Estimates from a network trained on simulations for real and hypothetical materials (not first-principles results)

formula	symmetry	functional	result
Ni2PdGa3	P2/m	ML-DFT-r2SCAN	reflectivity (650 nm) 48.3 %
LaNiGa$_2$	I4/mmm	ML-DFT-r2SCAN	energy of cohesion 4.12 eV/atom